Formula, Symmetry, Case, Method, Remark, Result
AlC, "R-3m, no. 166", "point defect Ni_Al, defect formation energy minimized over growth conditions", ML-r2SCAN with HSE06 band edges, further charges may be stable, defect formation energy with E_F halfway between the VBM and CBM 3.08 eV
amorphous Te0.59Si0.15Se0.15As0.11, -, -, an ML model of a learned potential, -, density 4.73 g/cm³
RaTiNb4O13, "Cmcm, no. 63", -, ML-r2SCANh, -, clamped-ion dielectric permittivity ε(∞) 4.79
Sc2Nb3Si4(0 1 0) surface, "Pnma, no. 62", -, ML-r2SCAN meta-GGA, -, work function Φ 4.82 eV
junction between β-Al1.25In0.5Ga0.25O3 and β-Al0.25In0.5Ga1.25O3 on a (010) β-Al0.5Ga1.5O3 substrate, -, -, an ML model of a dielectric-dependent hybrid + SOC, this method failed a lab check, band offset VBM(first layer) − VBM(second layer) -0.28 eV
Ca7AgZn8O16, "Pm, no. 6", -, ML-r2SCAN meta-GGA, -, effective mass (holes) 2.91 m0
R-3 Mo3Te4(10-11) on F-43m LuNiSb(110), -, -, ML-r2SCAN+rVV10 with HSE06 band edges, this method failed a lab check, E_c − E_F at the interface 0.32 eV
Ca5Sc5Al9NiSn5, "P4/mmm, no. 123", -, ML-r2SCAN meta-GGA, -, K_0 63 GPa
junction between GaAs and In0.3125Ga0.6875As on a (001) GaP0.75Sb0.25 substrate, -, -, ML-HSE06 + SOC, this method failed a lab check, band offset VBM(first layer) − VBM(second layer) -0.14 eV
BiMgVO5, "P21/c, no. 14", point defect N_O, ML-HSE06 hybrid DFT, further charges may be stable, (0/-) level relative to the valence band maximum 1.66 eV
NiThTeO6, P-31c, -, ML-HSE06 hybrid DFT, -, formation energy per atom -2.07 eV per atom
Sc2BeSn2, "Immm, no. 71", -, ML-r2SCAN meta-GGA, -, formation energy per atom -0.45 eV per atom